# Approximate values from a learned model for materials that may not exist (not first-principles results)

## F2OSeSm2 [P63/m]
ML-r2SCAN results
mh*: 1.64 m0

## K2LuO16S4Y [P-3]
ML-r2SCAN results
mh*: 18.0 m0

## O6SiTe2Ti3 [C2/c]
ML-r2SCAN+U results
mh*: 0.72 m0

## F2Mo5O14 [Cm]
ML-r2SCAN+rVV10 results
mh*: 2.64 m0